Rough figures, taken from calculations and perturbed at random

HfZrO4 (Pc), La on Zr's site next to Si on Hf's site, an ordered alloy by approximate HSE06 (remark: the host may rearrange around La_Zr–Si_Hf(+1)) => transition level above valence band (+1/0) 0.59 eV
β-gallium sesquioxide, S_O-V_O associate by approximate HSE06 => transition level below conduction band (+2/0) 1.21 eV
4H-carborundum, Si_C-V_C associate by approximate HSE06 (remark: Si_C–v_C can rearrange into a lower defect) => transition level above valence band (+2/+1) 0.98 eV
monoclinic hafnium(IV) oxide (P2_1/c), Al_Hf-Cu_i associate by approximate HSE06 => transition level above valence band (+2/+1) 1.08 eV
α-gallium mononitride, Mg_Ga-Si_Ga associate by approximate HSE06 => binding energy (positive if they attract) (between neutral defects) 3.77 eV
α-aluminum(III) oxide (R-3c), C_O-V_O associate by approximate HSE06 (remark: the host may rearrange around C_O–v_O(-2); the host may rearrange around C_O–v_O(-3); a lower state of C_O–v_O(-3) may be missing) => transition level above valence band (-2/-3) 8.03 eV
α-quartz silicon(IV) oxide (P3_221), Ge_Si-Mg_Si associate by approximate HSE06 => transition level above valence band (-1/-2) 3.6 eV